amorphous Si69Ca31 oxynitride with 13% N | ML-DFT (r2SCAN) (remark: a learned potential made the glass) | DC dielectric constant: 7.5
amorphous SiBYOxNy (Si:B:Y = 55:33:12, O:N = 80:20) | ML-DFT (r2SCAN) (remark: a learned potential made the glass) | DC dielectric constant: 6.00
amorphous In₀.₆Zn₀.₃₄Hf₀.₀₆O₁.₃₆ | ML-DFT (r2SCAN) (remark: a learned potential made the glass) | DC dielectric constant: 15.8
amorphous Al73Hf19Ba8 oxynitride with 13% N | ML-DFT (r2SCAN) (remark: a learned potential made the glass) | DC dielectric constant: 11.2
amorphous Hf₀.₇Sc₀.₁₄Al₀.₀₈Mg₀.₀₈O₁.₈₁ | ML-DFT (r2SCAN) (remark: a learned potential made the glass) | DC dielectric constant: 18.2
amorphous Ge44As22Te16Se18 | ML-DFT (r2SCAN) (remark: a learned potential made the glass) | DC dielectric constant: 22.3
amorphous Si₀.₇₈Ti₀.₂₂O₂ | ML-DFT (r2SCAN) (remark: a learned potential made the glass) | DC dielectric constant: 5.24
amorphous Y36Ga31Si19Nb14 oxide | ML-DFT (r2SCAN) (remark: a learned potential made the glass) | DC dielectric constant: 13.8
amorphous In41Zn30Co18Ga11 oxide | ML-DFT (r2SCAN) (remark: a learned potential made the glass) | DC dielectric constant: 14.6
amorphous Si₀.₆₄Ti₀.₃₁Ta₀.₀₅O₂.₀₂₅ | ML-DFT (r2SCAN) (remark: a learned potential made the glass) | DC dielectric constant: 6.91
amorphous Zr₀.₅₄Ti₀.₂₄La₀.₂₂O₁.₈₉ | ML-DFT (r2SCAN) (remark: a learned potential made the glass) | DC dielectric constant: 24.7
amorphous As₁₆Se₄₄Zn₄₀ | ML-DFT (r2SCAN) (remark: a learned potential made the glass) | DC dielectric constant: 12.8
amorphous Si65Ta35 oxynitride with 43% N | ML-DFT (r2SCAN) (remark: a learned potential made the glass) | DC dielectric constant: 10.4
amorphous Ge₂₉Si₁₄Te₅₇ | ML-DFT (r2SCAN) (remark: a learned potential made the glass) | DC dielectric constant: 19.8
amorphous Si62La27B11 oxynitride with 45% N | ML-DFT (r2SCAN) (remark: a learned potential made the glass) | DC dielectric constant: 11.9
Ag₆₃Ge₁₁In₂₆ glass | ML-DFT (r2SCAN) (remark: a learned potential made the glass) | DC dielectric constant: 19.9
amorphous Bi76P24 oxide | ML-DFT (r2SCAN) (remark: a learned potential made the glass) | DC dielectric constant: 22.7
amorphous Ge22P12Se66 | ML-DFT (r2SCAN) (remark: a learned potential made the glass) | DC dielectric constant: 8.5
amorphous Ag₁₈Ge₄₂Sr₄₀ | ML-DFT (r2SCAN) (remark: a learned potential made the glass) | DC dielectric constant: 18.4
amorphous Nb₀.₇₆P₀.₂₁Si₀.₀₃O₂.₄₈₅ | ML-DFT (r2SCAN) (remark: a learned potential made the glass) | DC dielectric constant: 17.6
amorphous La40Hf30Sc30 oxynitride with 50% N | ML-DFT (r2SCAN) (remark: a learned potential made the glass) | DC dielectric constant: 25.2
amorphous Ge7Si4Te79Se10 | ML-DFT (r2SCAN) (remark: a learned potential made the glass) | DC dielectric constant: 27.9
amorphous Ca₄₇Te₅₃ | ML-DFT (r2SCAN) (remark: a learned potential made the glass) | DC dielectric constant: 15.7
amorphous S₃₀Se₃₅W₃₅ | ML-DFT (r2SCAN) (remark: a learned potential made the glass) | DC dielectric constant: 12.5